# Properties predicted by machine learning for known or invented materials (not simulated directly)

[ML-r2SCAN with HSE06 band edges] zinc orthoarsenate (space group P21/c), N_O, in the growth that favours it most (remark: further charges may be stable): defect formation energy E^f for a mid-gap Fermi level = 3.79 eV
[ML-r2SCAN+D3] amorphous S0.66Sb0.14Si0.11As0.09 (remark: a learned potential made the glass): estimated energy gap excluding band tails = 2.18 eV
[ML-r2SCAN+rVV10] Sc3SeBr7 (space group P3m1): electron effective mass m* = 2.13 mₑ
[ML-PBEsol+U] Ni2O(O2) (space group Ima2) (remark: without LO-TO splitting): highest phonon wavenumber at q = 0 (without LO–TO splitting) = 680 cm^-1
[ML-r2SCAN with HSE06's shift] amorphous Si0.45Ba0.44Ca0.11O1.45 (remark: a learned potential made the glass; this method failed a lab check): estimated Tauc bandgap Eg = 5.74 eV
[ML-HSE06 + SOC] AlAs1−xSbx (x = 0.25)/MgS1−xSex (x = 0.6875) heterojunction grown on InP(110) (remark: this method failed a lab check): valence band lineup (AlAs0.75Sb0.25 measured from MgS0.3125Se0.6875) = 2.10 eV
[ML-r2SCAN+rVV10] Ni(111) on RuSi(110) (caesium chloride structure) (remark: this method failed a lab check): W_sep = 4.22 J/m^2
[an ML model of the study of adsorption in HSE06+D4 (starting from r2SCAN's structures)] Y2CrO6 (space group P-1), (212) surface: adsorption energy ΔE_H calculated with HSE06+D4 = -1.71 eV
[ML-r2SCAN, from the Fermi surface] ScSn (space group Pm-3m): average plasma frequency = 5.44 eV
[ML-r2SCAN with HSE06 band edges] yttrium(III) oxide (space group Pnma), Li_i (remark: further charges may be stable): donor level (+/0) above Ev = 4.24 eV
[ML-r2SCAN] amorphous Te0.61Sb0.25Si0.14 (remark: a learned potential made the glass): low-frequency dielectric constant = 24.6
[ML-r2SCAN+rVV10] amorphous Hf0.76La0.12Al0.12O1.88 (remark: a learned potential made the glass): material density = 8.47 g/cm^3